Surrogate-model predictions

At the ML-predicted r2SCAN+rVV10 level, SrHfO<sub>3</sub> (010)/PbClF (001) shows a work of separation of 0.75 J/m^2.